# Learned estimates of DFT results

Crystal	Space group	Theory	Remark	Result
WV4Se8	P63/mmc, hexagonal	ML-DFT-r2SCAN	-	shear modulus μ 52 GPa
Cd3Al/a-Al2O3	-	ML-DFT-r2SCAN	a learned potential made the glass	unrelaxed W_sep 0.78 J m⁻²
MgxZn1−xO (x = 0.1875)/In0.0625Al0.0625Ga0.875N heterostructure, pseudomorphic on AlN(0001)	-	ML-HSE06+SOC	this method failed a lab check	VBM of Mg0.1875Zn0.8125O relative to In0.0625Al0.0625Ga0.875N -0.12 eV
Bi(0001) on AlF3(10−10)	-	ML-r2SCAN+rVV10 with HSE06 band edges	-	n-type Schottky barrier 2.06 eV